Machine-learning estimates, not calculations

* Cu(110) on a SrCO$_{3}$(001) substrate: estimated r2SCAN+rVV10 (remark: this method failed a lab check: work of separation) work of separation (WoS) 0.64 J/m²